{"compound": "LiBS3", "space_group": "C2/c", "system": "(010) surface, from the bulk band edges", "method": "ML-HSE06 hybrid DFT", "valence band maximum below the vacuum level [eV]": 6.02}
{"compound": "SiTeSe", "space_group": "Cm", "system": "(110) slab, from the bulk band edges", "method": "ML-HSE06 hybrid DFT", "valence band maximum below the vacuum level [eV]": 5.92}
{"compound": "MnGeN₂", "space_group": "I4̄2d", "system": "(110) slab, from the bulk band edges", "method": "ML-r2SCAN meta-GGA", "valence band maximum below the vacuum level [eV]": 5.12}
{"compound": "CsLi2Br3", "space_group": "Cmcm", "system": "(010) surface, from the bulk band edges", "method": "ML-r2SCAN+rVV10", "valence band maximum below the vacuum level [eV]": 6.36}
{"compound": "BaMg₂Sb₂", "space_group": "P3̄m1", "system": "(101̄1) slab, from the bulk band edges", "method": "ML-r2SCAN+rVV10", "valence band maximum below the vacuum level [eV]": 3.86}
{"compound": "CaSn(AsO₄)₂", "space_group": "C2/m", "system": "(001) slab, from the bulk band edges", "method": "ML-r2SCAN meta-GGA", "valence band maximum below the vacuum level [eV]": 5.70}
{"compound": "Al2GaAs3", "space_group": "I-4m2", "system": "(100) surface, from the bulk band edges", "method": "ML-r2SCAN+rVV10", "valence band maximum below the vacuum level [eV]": 5.48}
{"compound": "LuPO₄", "space_group": "P6₂22", "system": "(101̄3) slab, from the bulk band edges", "method": "ML-r2SCAN meta-GGA", "valence band maximum below the vacuum level [eV]": 7.99}